1. Li6Ga3B2N7 (P3), at 300 K: ML-DFT (r2SCAN) isotopically pure lattice thermal conductivity 9.1 W/(m K)
2. As<sub>4</sub>P<sub>3</sub>SbSi<sub>4</sub>Te<sub>3</sub> (P-4, No. 81), at a temperature of 300 K: ML-DFT (r2SCAN) isotopically pure lattice thermal conductivity 3.8 W/(m K)
3. Cd<sub>2</sub>NiO<sub>3</sub> (Immm, No. 71), at a temperature of 300 K: ML-r2SCAN+U isotopically pure lattice thermal conductivity 9.1 W/(m K)
4. BiCa<sub>8</sub>In<sub>4</sub>MgSb<sub>9</sub> (P-1, No. 2), temperature: 300: ML-r2SCAN+rVV10 mean lattice thermal conductivity with one isotope of each element at 300 K by the Boltzmann equation in r2SCAN 1.08 W/(m K)
5. Ba<sub>8</sub>GeS<sub>6</sub>Se<sub>12</sub>Zr<sub>4</sub> (P-43n, No. 218), at a temperature of 300 K: ML-r2SCAN+rVV10 isotopically pure lattice thermal conductivity 0.81 W/(m K)
6. CsGe<sub>4</sub>H<sub>12</sub>Na<sub>3</sub>O<sub>16</sub> (I4/m, No. 87), at a temperature of 300 K: ML-DFT (r2SCAN) isotopically pure lattice thermal conductivity 1.31 W/(m K)
7. Ca<sub>2</sub>Cu<sub>4</sub>FeLiO<sub>8</sub> (P-4m2, No. 115), at a temperature of 300 K: ML-r2SCAN+U isotopically pure lattice thermal conductivity 5.2 W/(m K)
8. CaO<sub>6</sub>Si<sub>2</sub>Zn (C2/c, No. 15), at a temperature of 300 K: ML-DFT (r2SCAN) isotopically pure lattice thermal conductivity 5.3 W/(m K)
9. As<sub>2</sub>BeSi<sub>3</sub> (Cmc2<sub>1</sub>, No. 36): ML-DFT (r2SCAN) mean lattice thermal conductivity with one isotope of each element at 300 K by the Boltzmann equation in r2SCAN 59 W/(m K)
10. BiCa<sub>2</sub>LaO<sub>6</sub> (Cc, No. 9), at a temperature of 300 K: ML-DFT (r2SCAN) isotopically pure lattice thermal conductivity 2.32 W/(m K)
11. OSr<sub>2</sub>Te (P4/nmm, No. 129), at a temperature of 300 K: ML-r2SCAN+rVV10 isotopically pure lattice thermal conductivity 4.4 W/(m K)
12. NaZr2TaSiO9 (Pbcm): ML-DFT (r2SCAN) mean lattice thermal conductivity with one isotope of each element at 300 K by the Boltzmann equation in r2SCAN 2.47 W/(m K)
13. Sc10Mn5S12O8 (P-1), at 300 K: ML-r2SCAN+rVV10 isotopically pure lattice thermal conductivity 2.42 W/(m K)
14. K2Na4WAu2O7 (P-1), at 300 K: ML-DFT (r2SCAN) isotopically pure lattice thermal conductivity 1.38 W/(m K)
15. Ca<sub>2</sub>GeP<sub>4</sub>Sn (I-4, No. 82): ML-DFT (r2SCAN) mean lattice thermal conductivity with one isotope of each element at 300 K by the Boltzmann equation in r2SCAN 1.60 W/(m K)
16. GaHg<sub>2</sub>NaS<sub>4</sub> (P3m1, No. 156): ML-DFT (r2SCAN) mean lattice thermal conductivity with one isotope of each element at 300 K by the Boltzmann equation in r2SCAN 0.92 W/(m K)